At the ML-r2SCAN+rVV10 level, a neutral Sr vacancy in Sr3Bi4 (space group Fdd2) (Sr-rich) shows a formation enthalpy of 3.47 eV. At the ML-DFT-r2SCAN level, a neutral Bi vacancy in Ag6Bi (space group R-3m) (Bi-rich) shows a formation enthalpy of 0.82 eV. At the ML-DFT-r2SCAN level, a neutral O vacancy in EuV(PO4)2 (space group C2/m) (O-rich) shows a formation enthalpy of 3.64 eV. According to ML-DFT-r2SCAN, a V_Gd[0] center in gadolinium titanate (space group No. 227) (μ_Gd at the Gd-rich limit) has a formation enthalpy of 12.71 eV. At the ML-DFT-r2SCAN level, a neutral Cd vacancy in CdF2 (space group P42/mnm) (Cd-rich) shows a formation enthalpy of 9.30 eV. According to ML-DFT-r2SCAN, a V_Mn[0] center in Mn5Hf4Mg (space group No. 12) (μ_Mn at the Mn-rich limit) has a formation enthalpy of 1.39 eV. At the ML-DFT-r2SCAN level, a V_Zn[0] center in Zn5Hf (space group No. 216) (μ_Zn at the Zn-rich limit) shows a formation enthalpy of 0.55 eV. At the ML-DFT-r2SCAN level, a V_Ni[0] center in NiEuSi2 (space group No. 63) (μ_Ni at the Ni-rich limit) shows a formation enthalpy of 1.98 eV. At the ML-DFT-r2SCAN level, a V_O[0] center in Ti4Tl2O9 (space group No. 12) (μ_O at the O-rich limit) shows a formation enthalpy of 5.00 eV. At the ML-DFT-r2SCAN level, a neutral Zr vacancy in Ba3YZr2O9 (space group P-3m1) (Zr-rich) shows a formation enthalpy of 13.67 eV. At the ML-DFT-r2SCAN level, a V_Al[0] center in AlSc3C2 (space group No. 65) (μ_Al at the Al-rich limit) shows a formation enthalpy of 1.80 eV. According to ML-DFT-r2SCAN, a V_Hg[0] center in HgK (space group No. 221) (μ_Hg at the Hg-rich limit) has a formation enthalpy of 0.51 eV.